Machine-learning estimates, not calculations

Q: What does estimated r2SCAN+rVV10 give for a GdScO$_3$(100) [Pnma]/LaN(100) [Fm$\bar{3}$m] junction?
A: The work of separation is 1.01 J/m².

Q: What does estimated r2SCAN+rVV10 give for P63/mmc Ti3AlC2(0001) on Im-3m Li(111)?
A: The work of separation is 1.85 J/m².

Q: What does estimated r2SCAN+rVV10 give for a Hf$_5$Te$_4$(110) [I4/m]/Pd$_4$S(110) [P$\bar{4}$2$_1$c] junction?
A: The work of separation is 2.55 J/m².

Task: estimate the estimated r2SCAN+rVV10 result for Pnma P2O5(100) on F-43m BeS(100).
Answer: work of separation 0.62 J/m²

Task: estimate the estimated r2SCAN+rVV10 result for a Co(111) [Fm$\bar{3}$m]/GaSb(100) [F$\bar{4}$3m] junction (remark: this method failed a lab check: work of separation).
Answer: work of separation 2.2 J/m²

Q: What does estimated r2SCAN+rVV10 give for Pt(111)/C-terminated Ti$_3$AlC(111) (antiperovskite structure) (remark: this method has passed no lab check, and failed one on pairs that react)?
A: The work of separation is 5.23 J/m².

Task: estimate the estimated r2SCAN+rVV10 result for a Ni$_2$In$_3$(10$\bar{1}$0) [P$\bar{3}$m1]/CoSi$_2$(110) [Fm$\bar{3}$m] junction.
Answer: work of separation 2.71 J/m²

Task: estimate the estimated r2SCAN+rVV10 result for P6/mmm YB2(10-10) on R-3m PdCoO2(01-12).
Answer: work of separation 3.92 J/m²